Estimates, from a fitted model

The ML-estimated lattice thermal conductivity of AlAg3Bi2Se6 is usually quoted as 0.32 W/(m K).
Worth remembering: TmAuAs2 has an ML-estimated phonon thermal conductivity of 2.31 W/(m K).